Estimates for ideal, clean interfaces

BaAg5 (11-21) [P6/mmm] grown on CdP2 (100) [Pna2_1] by ML-r2SCAN+rVV10 (remark: this method failed a lab check: work of separation) -> work of separation 1.3 J/m²
R-3c Cr2O3(01-12) on Ima2 Ca2Ga2O5(010) by ML-r2SCAN+rVV10 -> work of separation 1.8 J/m²
Rh (111) on top of B-terminated YB2 (0001) by ML-r2SCAN+rVV10 (remark: this method has passed no lab check, and failed one on pairs that react) -> work of separation 5.9 J/m²
Pm-3m TmTl(111) on R-3c PrAlO3(0001) by ML-r2SCAN+rVV10 (remark: this method failed a lab check: work of separation) -> work of separation 1.8 J/m²
Pm-3m VRh3(100) on Fm-3m AgCl(110) by ML-r2SCAN+rVV10 (remark: this method failed a lab check: work of separation) -> work of separation 2 J/m²
YSi2 (10-11) [P6/mmm] grown on SrZrO3 (100) [Pm-3m] by ML-r2SCAN+rVV10 (remark: this method failed a lab check: work of separation) -> work of separation 1 J/m²
Pnma Co2Si(100) on Pm-3m Ni3Ge(111) by ML-r2SCAN+rVV10 -> work of separation 3.9 J/m²
Pm-3m YZn(100) on Pm-3n W(100) by ML-r2SCAN+rVV10 -> work of separation 4.3 J/m²